Estimated by a model fitted to DFT

Calculations on a film of Sb(0001) on ZrTe(112̄0) with ML-r²SCAN+rVV10 yield a work of separation of 0.86 J/m².